ML estimates for known or invented materials (not calculations).

At the ML-r²SCAN+rVV10 with HSE06 band edges level, a substitutional Si impurity at the As site in As2S3 in Pnma, No. 62 (remark: further charges may be stable) shows an acceptor level (0/-1) above E_v of 0.9 eV. According to ML-HSE06, SrAs2Se4 in P1, No. 1 has an estimated bandgap of 1.5 eV.